Approximate values from a learned model for possibly hypothetical materials (not first-principles results)

ML-DFT-HSE06 run on Br6CuTi [No. 2] finished: estimated least direct gap = 1.88 eV
ML-DFT-r2SCAN run on Co2InMoRu [No. 123] finished: sunlight absorbed by an opaque piece = 39.0 %